Estimates for ideal, clean interfaces

Calculations on Pt2Ge(10-11) on top of Hf2Si(001) with surrogate r2SCAN+rVV10 yield a W_sep of 4.98 J/m^2.